A fitted model's guesses for known or invented materials (not calculations)

At the ML-r2SCAN shifted to the HSE06 gap level, monoclinic Hf(C2O4)(OH)2 (space group C2/c) shows a ν_d of 47.5.